Surrogate-model predictions for real and hypothetical materials.

With ML-r2SCAN+rVV10 with HSE06 band edges, we obtain for a B1 LiF (100)/rhombohedral Bi$_2$Te$_3$ (0001) stack a ΔE$_v$ (film relative to the substrate) of -4.16 eV.

Calculations on face-centered cubic Al (100)/L12 ScRh$_3$ (100) with ML-r2SCAN+rVV10 (remark: this method failed a lab check) yield a work of separation of 5.88 J/m^2.

With ML-r2SCAN meta-GGA, we obtain for glassy 75.4Bi$_2$O$_3$-24.6ZnO (mol%) (remark: a learned potential made the glass) an ε(0) of 24.3.

With ML-r2SCAN+rVV10, we obtain for glassy Ge$_{30}$S$_{56}$Te$_{14}$ (remark: a learned potential made the glass) a formation energy per atom of -0.21 eV per atom.

Calculations on SnGaTe$_3$ in bilayer form with ML-r2SCAN+rVV10 (remark: this method failed a lab check) yield a work of separation of 0.285 J/m^2.

Calculations on Zn$_2$Ga$_2$H$_7$C$_{11}$N$_{13}$ (#119) with ML-r2SCAN+rVV10 yield an effective mass of a hole (m*$_h$) of 7.1 m_0.

With ML-r2SCAN meta-GGA, we obtain for Mg$_3$SiGe$_2$P$_6$ (#146) a mean linear CTE at room temperature of 4.7 10⁻⁶/K.

With ML-r2SCAN+rVV10, we obtain for glassy 40.4Al$_2$O$_3$-37.6Bi$_2$O$_3$-16.5SiO$_2$-5.5Ga$_2$O$_3$ (mol%) (remark: a learned potential made the glass) a formation energy per atom of -2.34 eV per atom.

With ML-r2SCAN meta-GGA, we obtain for Li$_9$Sm$_3$Zr$_{10}$Ge$_6$Sb$_2$ (#164) a shear modulus of 55 GPa.

Calculations on Tl$_2$BiInSe$_4$ (#166) with ML-r2SCAN meta-GGA yield an electronic dielectric constant of 13.2.

With ML-HSE06 hybrid DFT, we obtain for a Ca$_{Na}$ center in Na$_5$LiAl$_2$F$_{12}$ (#146) (remark: further charges may be stable) a (0/+) thermodynamic transition level above the valence band edge of 8.41 eV.

With ML-r2SCAN meta-GGA, we obtain for Zr3Cu4Sn6 (I4/mmm) an unscreened plasma frequency of 3.37 eV.

With ML-r2SCAN meta-GGA, we obtain for the interchange of one Ru atom and one S atom in Si$_{10}$Sn$_2$RuS$_2$ (#225) (charge: 0) an energy required to interchange two atoms on nearby lattice sites of 2.76 eV.

With ML-r2SCAN with HSE06 band edges, we obtain for Er on Ca's site in CaMgGe2O6 (C2/c) (in the growth that favours it most) (remark: further charges may be stable) a formation energy with the Fermi level at midgap of -0.70 eV.

With ML-r2SCAN meta-GGA, we obtain for a-SiO$_2$/(B,Mg)O$_x$/a-HfO$_2$ (B:Mg = 75:25 in the interlayer) (remark: a learned potential made the glass; this method failed a lab check; the HfO2 is largely crystalline) a threshold voltage shift of -0.269 V.

With ML-HSE06, on the structure from r2SCAN+U, we obtain for RbCu(SO$_4$)F (#15) an optical dielectric constant ε$_∞$ calculated with HSE06 of 2.47.

Calculations on Ca$_3$Sn$_2$O$_7$ (#139) with ML-r2SCAN meta-GGA yield a CBM effective mass of 0.37 m_0.

Calculations on BiVO$_4$ (#88) with ML-r2SCAN meta-GGA yield an electronic contribution to the dielectric constant from r2SCAN of 6.47.

Calculations on hexagonal Nd (0001)/cubic Mg$_2$Ge (110) with ML-r2SCAN+rVV10 (remark: this method failed a lab check) yield a work of separation of 1.80 J/m^2.

Calculations on the In$_{0.375}$Ga$_{0.625}$P$_{0.5}$Sb$_{0.5}$/InAsP (P fraction 0.75) heterojunction on a (001) GaAs substrate with ML-HSE06 + spin-orbit coupling (remark: this method failed a lab check) yield a ΔE$_v$ (first layer relative to the second layer) of 0.66 eV.

Calculations on a Nb$_4$Mo$_3$Mn(001) slab (#123) with ML-r2SCAN meta-GGA yield a specific surface energy of 2.58 J/m^2.

With ML-r2SCAN+rVV10, we obtain for rhombohedral RbSmSe$_2$ (10$\bar{1}$1)/cubic Ge (110) (remark: this method failed a lab check) a work of separation of 0.60 J/m^2.

With ML-r2SCAN+rVV10, we obtain for Ga$_7$AlP$_8$ (#216) a CBM effective mass of 0.38 m_0.

With ML-r2SCAN+rVV10, we obtain for Cs$_2$CaP$_2$O$_6$ (#166) a bulk modulus B$_0$ of 69 GPa.

With ML-HSE06 hybrid DFT, we obtain for MgZn$_7$Co$_{16}$S$_{32}$ (#215) a predicted E$_{gap}$ of 1.89 eV.

Calculations on the (100) surface of Ni3AsO4 (Pnma) with an ML model of the study of adsorption in HSE06 (starting from r2SCAN's structures) yield a H adsorption energy (HSE06) of -0.41 eV.

Calculations on HoWO$_4$F (#4) with ML-r2SCAN meta-GGA yield a static dielectric constant of 9.8.

Calculations on glassy 48TiO$_2$-35.1SnO$_2$-17In$_2$O$_3$ (mol%) with ML-r2SCAN with HSE06's shift (remark: a learned potential made the glass; this method failed a lab check) yield a predicted Tauc gap energy E$_T$ of 3.67 eV.

With ML-r2SCAN+rVV10, we obtain for FrMgP (P4/nmm) a shear modulus of 17.0 GPa.

Calculations on Rb$_2$NaMnH$_6$ (#164) with ML-HSE06 hybrid DFT yield a predicted E$_{gap}$ of 2.70 eV.

With ML-r2SCAN with HSE06's shift, we obtain for glassy 33.8Al$_2$O$_3$-56.1MgO-10.1B$_2$O$_3$ (mol%) (remark: a learned potential made the glass; this method failed a lab check) a predicted Tauc gap energy E$_T$ of 5.25 eV.

With ML-r2SCAN meta-GGA, we obtain for crystalline Zr3Ru on amorphous HfSiO4 with 4.5 O/nm² between them (remark: a learned potential made the glass; this method failed a lab check) a gate electrode EWF of 3.95 eV.